Task: estimate the ML-HSE06 result for Ge3TiNb4O12Sb4 (P1) (remark: without LO-TO splitting).
Answer: highest Γ-point phonon frequency 763 1/cm

Q: What does ML-r2SCAN give for Ba6Bi6O17 (Immm, #71) (remark: without LO-TO splitting)?
A: The highest Γ-point phonon frequency is 575 1/cm.

Q: What does ML-r2SCAN give for In3AgSiS7 (P63, #173) (remark: without LO-TO splitting)?
A: The highest Γ-point phonon frequency is 557 1/cm.

Q: What does ML-r²SCAN+rVV10 give for RbCuMgS2 (Cmme, #67) (remark: without LO-TO splitting)?
A: The highest Γ-point phonon frequency is 419 1/cm.

Task: estimate the ML-r2SCAN result for Ag2HfF6 (P-62m, #189) (remark: without LO-TO splitting).
Answer: highest Γ-point phonon frequency 502 1/cm

Q: What does ML-r2SCAN give for BiInO3 (Pcca) (remark: without LO-TO splitting)?
A: The highest Γ-point phonon frequency is 652 1/cm.

Q: What does ML-r²SCAN+U give for iron(III) sulphate (R-3c, #167) (remark: without LO-TO splitting)?
A: The highest Γ-point phonon frequency is 1289 1/cm.

Q: What does ML-r2SCAN give for Zr3Mn2Ga6RhPb (R3m) (remark: without LO-TO splitting)?
A: The highest Γ-point phonon frequency is 265 1/cm.

Task: estimate the ML-r2SCAN result for Fr2Cu3HfF12 (R-3m, #166) (remark: without LO-TO splitting).
Answer: highest Γ-point phonon frequency 590 1/cm

Q: What does ML-r2SCAN give for Na5AuO2Se (P4/mmm, #123) (remark: without LO-TO splitting)?
A: The highest Γ-point phonon frequency is 595 1/cm.

Task: estimate the ML-r2SCAN result for PtGaSb (F-43m, #216) (remark: without LO-TO splitting).
Answer: highest Γ-point phonon frequency 158 1/cm

Task: estimate the ML-r²SCAN+rVV10 result for BiScIrO6 (P-6c2, #188) (remark: without LO-TO splitting).
Answer: highest Γ-point phonon frequency 695 1/cm

Q: What does ML-r²SCAN+rVV10 give for YZnInTe3 (Cmcm, #63) (remark: without LO-TO splitting)?
A: The highest Γ-point phonon frequency is 195 1/cm.

Q: What does ML-r2SCAN give for Na2Ga6Sn2SeS11 (Pca21, #29) (remark: without LO-TO splitting)?
A: The highest Γ-point phonon frequency is 401 1/cm.

Task: estimate the ML-r²SCAN+U result for Sr7AcMn4B21O44 (P-1, #2) (remark: without LO-TO splitting).
Answer: highest Γ-point phonon frequency 1528 1/cm

Q: What does ML-r2SCAN give for Sr2Ta2O7 (C2/m) (remark: without LO-TO splitting)?
A: The highest Γ-point phonon frequency is 901 1/cm.